Estimates for ideal, clean interfaces

Q: What does ML-predicted r²SCAN+rVV10 give for ScNi₂(111)/VTc(110)?
A: The work of separation W_sep is 4.7 J m-2.

Q: What does ML-predicted r²SCAN+rVV10 give for zirconium monotelluride (11-20)/strontium(10-11)?
A: The work of separation W_sep is 1.13 J m-2.

Q: What does ML-predicted r²SCAN+rVV10 give for MgPd(110)/dimolybdenum nitride (101)?
A: The work of separation W_sep is 3.26 J m-2.

Task: estimate the ML-predicted r²SCAN+rVV10 result for tantalum nitride (10-11) [P-6m2]/silicon diselenide (100) (remark: this method failed a lab check: work of separation).
Answer: work of separation W_sep 2.25 J m-2

Task: estimate the ML-predicted r²SCAN+rVV10 result for Im-3m Fe(110) on Fm-3m Rh2P(111).
Answer: work of separation W_sep 3.25 J m-2

Q: What does ML-predicted r²SCAN+rVV10 give for Pnma Ru2Si(001) on Fm-3m Co2MnGa(100)?
A: The work of separation W_sep is 4.61 J m-2.

Q: What does ML-predicted r²SCAN+rVV10 give for Nb₆C₅(021)/titanium monoboride (001)?
A: The work of separation W_sep is 3.97 J m-2.

Task: estimate the ML-predicted r²SCAN+rVV10 result for sodium(110) in contact with WSi-ended pentatungsten trisilicide (110) (remark: this method has passed no lab check, and failed one on pairs that react).
Answer: work of separation W_sep 1.5 J m-2

Task: estimate the ML-predicted r²SCAN+rVV10 result for hexagonal cobalt(10-10)/MgAl₂Se₄(0001) (remark: this method failed a lab check: work of separation).
Answer: work of separation W_sep 0.51 J m-2

Q: What does ML-predicted r²SCAN+rVV10 give for SrNbO₃(010)/silver gallium sulfide (101) (remark: this method failed a lab check: work of separation)?
A: The work of separation W_sep is 1.21 J m-2.

Task: estimate the ML-predicted r²SCAN+rVV10 result for fcc cobalt(111)/tin sesquisulfide (001) (remark: this method failed a lab check: work of separation).
Answer: work of separation W_sep 1.67 J m-2

Task: estimate the ML-predicted r²SCAN+rVV10 result for indium arsenide (100)/lead fluoride (110).
Answer: work of separation W_sep 0.7 J m-2

Task: estimate the ML-predicted r²SCAN+rVV10 result for lithium bromide (100)/BaB₂Se₆(001).
Answer: work of separation W_sep 0.22 J m-2

Task: estimate the ML-predicted r²SCAN+rVV10 result for Pm-3m HoTl(110) on Fm-3m Ni(111).
Answer: work of separation W_sep 3.21 J m-2

Task: estimate the ML-predicted r²SCAN+rVV10 result for TiRe(110)/iron rhodium (110).
Answer: work of separation W_sep 5.71 J m-2

Task: estimate the ML-predicted r²SCAN+rVV10 result for niobium carbide (100)/tantalum monoboride (010).
Answer: work of separation W_sep 6.18 J m-2

Task: estimate the ML-predicted r²SCAN+rVV10 result for yttrium(0001) in contact with vanadium monoboride (111) (remark: this method has passed no lab check, and failed one on pairs that react).
Answer: work of separation W_sep 3.52 J m-2

Task: estimate the ML-predicted r²SCAN+rVV10 result for CuAl(001)/palladium monotelluride (10-10).
Answer: work of separation W_sep 1.9 J m-2

Task: estimate the ML-predicted r²SCAN+rVV10 result for palladium silicide (0001)/antimony telluride (0001) (remark: this method failed a lab check: work of separation).
Answer: work of separation W_sep 1.03 J m-2

Q: What does ML-predicted r²SCAN+rVV10 give for tantalum nitride (10-10) [P-6m2]/PaIr₃(100)?
A: The work of separation W_sep is 2.97 J m-2.

Q: What does ML-predicted r²SCAN+rVV10 give for P63/mmc Ti2AlN(0001) on P4/mmm BaNb4O6(001)?
A: The work of separation W_sep is 2.55 J m-2.

Q: What does ML-predicted r²SCAN+rVV10 give for Pm-3m YMg(100) on Pmn21 Cu2MgSiS4(010) (remark: this method failed a lab check: work of separation)?
A: The work of separation W_sep is 2.59 J m-2.

Task: estimate the ML-predicted r²SCAN+rVV10 result for platinum(001) in contact with zirconium nitride (110) (remark: this method has passed no lab check, and failed one on pairs that react).
Answer: work of separation W_sep 4.69 J m-2

Task: estimate the ML-predicted r²SCAN+rVV10 result for gallium arsenide (110)/magnesium ditelluride (110).
Answer: work of separation W_sep 0.77 J m-2

Task: estimate the ML-predicted r²SCAN+rVV10 result for Zr₃Te(110)/ZrPtGe(100).
Answer: work of separation W_sep 4.05 J m-2

Task: estimate the ML-predicted r²SCAN+rVV10 result for iridium(100)/cubic lanthanum aluminate (100) (remark: this method failed a lab check: work of separation).
Answer: work of separation W_sep 2.16 J m-2

Task: estimate the ML-predicted r²SCAN+rVV10 result for CoPt(001)/copper gallium diselenide (103) (remark: this method failed a lab check: work of separation).
Answer: work of separation W_sep 2.68 J m-2

Q: What does ML-predicted r²SCAN+rVV10 give for palladium monotelluride (10-10)/tungsten disilicide (001)?
A: The work of separation W_sep is 1.33 J m-2.

Task: estimate the ML-predicted r²SCAN+rVV10 result for P21/c Ag2SiS3(10-1) on Fd-3m Ag2MoO4(111).
Answer: work of separation W_sep 0.67 J m-2

Q: What does ML-predicted r²SCAN+rVV10 give for Cmcm ScSi(010) on Pm-3m TbMg(110)?
A: The work of separation W_sep is 1.84 J m-2.

Task: estimate the ML-predicted r²SCAN+rVV10 result for P6/mmm YCu5(10-10) on Pnma Sr2Ge(010) (remark: this method failed a lab check: work of separation).
Answer: work of separation W_sep 1.84 J m-2

Q: What does ML-predicted r²SCAN+rVV10 give for titanium digermanide (001)/praseodymium hexaboride (111)?
A: The work of separation W_sep is 1.98 J m-2.